Task: estimate the ML-r²SCAN+rVV10 result for Tl(0001) on top of Al₂SiO₅(001) (andalusite type) (remark: this method failed a lab check).
Answer: interfacial work of separation 0.55 J m⁻²

Task: estimate the ML-r²SCAN+rVV10 result for SnGe₃S₄ (Pm).
Answer: hole effective mass mh* 0.60 m_0

Task: estimate the ML-r²SCAN result for AlTa₄C₂S (Pm3̄n).
Answer: plasma energy ħω_p 4.84 eV

Q: What does ML-r²SCAN give for Y₂PdPt₃Ga₂ intermetallic (P3m1)?
A: The plasma energy ħω_p is 4.83 eV.

Task: estimate the ML-r²SCAN+rVV10 result for GaZnLiSi₃S₃ (Pmc2₁).
Answer: modulus of rigidity (G) 37.1 GPa

Task: estimate the ML-r²SCAN+rVV10 result for Tl2PbHgO2 (P-1).
Answer: CBM effective mass 0.36 m_0

Q: What does ML-r²SCAN give for PtRh₆Ga intermetallic (C2/m)?
A: The plasma energy ħω_p is 3.69 eV.

Q: What does ML-r²SCAN+rVV10 give for I-42m Cu2ZnSiTe4(001) on I41/amd ThCl4(001) (remark: this method failed a lab check)?
A: The interfacial work of separation is 0.37 J m⁻².

Q: What does ML-r²SCAN give for glassy FeSiB (atomic ratio Fe:Si:B = 78:7:15) (remark: a learned potential made the glass)?
A: The energy of formation is 0.01 eV atom⁻¹.

Q: What does ML-r²SCAN give for amorphous SiO2/HfO2 with an oxide layer of 75% Ag and 25% Y (remark: a learned potential made the glass; this method failed a lab check; the HfO2 is largely crystalline)?
A: The ΔVth is -0.892 V.

Q: What does ML-r²SCAN+rVV10 give for FeI in bilayer form (remark: this method failed a lab check)?
A: The work of adhesion is 0.251 J m⁻².

Task: estimate the ML-r²SCAN result for YCuSn₂ intermetallic (P2₁) (remark: without LO-TO splitting).
Answer: highest optical phonon frequency at Γ 194 1/cm